These calculated values have been blurred a little, so none is exact.

For the association energy (energy released on pairing) for Hf_Al^{•} + v_Al^{•} → (Hf_Al–v_Al)^{••} of a missing Al atom neighboring a Hf-for-Al substitution (VAl–HfAl) in rhombohedral lanthanum aluminum oxide (remark: the host may rearrange around Hf_Al–v_Al(+2); the host may rearrange around v_Al(+1)), approximate HSE06 hybrid DFT yields about -0.21 eV.
Evaluating the segregation energy at the most favourable site for Y solute in Cu at 450 K with approximate r2SCAN meta-GGA gives about -1.83 eV.
If you need the transition level ε(−1/0) measured from the VBM for a Li-for-Zn substitution neighboring a Cu-for-Zn substitution (LiZn–CuZn) in wurtzite zinc monoxide, approximate r2SCAN meta-GGA gives 0.40 eV.
For a-Hf0.50Si0.50/Si interface model 1 with B_Si in plane 3 (site 2, 4 Si in the first shell), approximate r2SCAN (Ansatz, on VASP's structure, k points: 4, spin orbit: False) gives the segregation energy relative to the bulk as -0.51 eV.
In the approximate HSE06 hybrid DFT description of a Sr-for-La substitution neighboring a Sr-for-La substitution (SrLa–SrLa) in rhombohedral lanthanum aluminum oxide (R-3c, rhombohedral), the association energy (energy released on pairing) for neutral defects is 0.13 eV.
Approximate r2SCAN meta-GGA puts the interfacial segregation energy relative to bulk GaAs for the GaAs/Ge(001) heterojunction with F incorporated interstitially at the interface (at a coverage of 0.78 × 10¹⁴ atoms cm⁻²) at -0.23 eV.
